According to ML-r²SCAN, monoclinic Sr3CuSb3 in C2/m, monoclinic has an interband imaginary permittivity ε″ at 0.5 eV of 5.5. According to ML-r²SCAN, monoclinic VAsP in C2/m, monoclinic has an interband imaginary permittivity ε″ at 0.5 eV of 23.7. At the ML-r²SCAN level, tetragonal ScMnAg4Ga2 in P4/mmm, tetragonal shows an interband imaginary permittivity ε″ at 0.5 eV of 37.4. According to ML-r²SCAN, Hf2Pd2Al in Immm has an interband imaginary permittivity ε″ at 0.5 eV of 62.